Machine-learning estimates, not calculations

Task: estimate the ML-predicted r2SCAN+rVV10 result for P$\bar{4}$m2 Si$_3$Ge (112) [diamond structure (110)] covered by P2$_1$3 ZrOS (110).
Answer: work of separation 1.59 J/m²

Q: What does ML-predicted r2SCAN+rVV10 give for Fd-3m PrPt2(111) on Pnnm CrB4(001)?
A: The work of separation is 3.71 J/m².

Task: estimate the ML-predicted r2SCAN+rVV10 result for Fm$\bar{3}$m MgSe (100) covered by Pa$\bar{3}$ SrN$_2$O$_6$ (100).
Answer: work of separation 0.37 J/m²

Task: estimate the ML-predicted r2SCAN+rVV10 result for P6$_3$/mmc Ho (0001) covered by P6$_3$/mmc Pm (0001).
Answer: work of separation 2.28 J/m²

Task: estimate the ML-predicted r2SCAN+rVV10 result for P2$_1$3 RuSi (110) covered by Pm$\bar{3}$m LaMg (100) (remark: this method failed a lab check: work of separation).
Answer: work of separation 3.14 J/m²

Q: What does ML-predicted r2SCAN+rVV10 give for Pnma SrH$_2$ (011) covered by Fm$\bar{3}$m Li$_2$O (111)?
A: The work of separation is 0.4 J/m².

Task: estimate the ML-predicted r2SCAN+rVV10 result for P6/mmm LaCu$_2$ (0001) covered by Pnma TiSi (001).
Answer: work of separation 2.91 J/m²

Task: estimate the ML-predicted r2SCAN+rVV10 result for the La (111)–N-terminated tungsten carbide-structured TaN (0001) interface (remark: this method has passed no lab check, and failed one on pairs that react).
Answer: work of separation 5.23 J/m²

Task: estimate the ML-predicted r2SCAN+rVV10 result for F$\bar{4}$3m BAs (100) covered by I4/mcm V$_5$Si$_3$ (100) (remark: this method failed a lab check: work of separation).
Answer: work of separation 3.73 J/m²

Q: What does ML-predicted r2SCAN+rVV10 give for P$\bar{3}$m1 Nd$_2$O$_2$S (0001) covered by Im$\bar{3}$m Li (110) (remark: this method failed a lab check: work of separation)?
A: The work of separation is 1.02 J/m².

Q: What does ML-predicted r2SCAN+rVV10 give for I41/amd Mo2N(001) on Pm-3n V3Ge(100)?
A: The work of separation is 3.89 J/m².

Q: What does ML-predicted r2SCAN+rVV10 give for P6/mmm YSi2(10-10) on F-43m AlP(110) (remark: this method failed a lab check: work of separation)?
A: The work of separation is 0.82 J/m².

Q: What does ML-predicted r2SCAN+rVV10 give for P2$_1$/m HfSe$_3$ (001) covered by Pnnm CrB$_4$ (101) (remark: this method failed a lab check: work of separation)?
A: The work of separation is 0.74 J/m².

Q: What does ML-predicted r2SCAN+rVV10 give for F$\bar{4}$3m BN (100) covered by P6$_3$/mmc ZrNi$_3$ (10$\bar{1}$0) (remark: this method failed a lab check: work of separation)?
A: The work of separation is 3.25 J/m².

Q: What does ML-predicted r2SCAN+rVV10 give for R3m GeTe (11$\bar{2}$0) covered by P4/mmm Ba$_2$Nb$_5$O$_9$ (001) (remark: this method failed a lab check: work of separation)?
A: The work of separation is 1.02 J/m².

Q: What does ML-predicted r2SCAN+rVV10 give for P4/mmm NbIr (100) covered by Pm$\bar{3}$m SmRh (110)?
A: The work of separation is 3.82 J/m².